Surrogate-model predictions for known or invented materials.

compound; symmetry; functional; remark; result
tetragonal Hf2Zr5B2N5; I4mm, No. 107; ML-DFT-PBEsol; -; electrical resistivity at 300 K 16.9 μΩ cm
GeSn (Sn fraction 0.125)–SiGe (Ge fraction 0.21875) heterointerface on a (001) Si substrate; -; ML-HSE06 + spin-orbit coupling; this method failed a lab check; conduction-band edge of Si0.78125Ge0.21875 above that of Ge0.875Sn0.125 -0.19 eV
cubic SrSe (100)/tetragonal NiSi3P4 (102); -; ML-r2SCAN+rVV10 with HSE06 band edges; -; valence-band edge of SrSe above that of NiSi3P4 -0.88 eV
rhombohedral Pa2UO7; R-3m, No. 166; ML-DFT (r2SCAN); -; high-frequency dielectric constant 6.25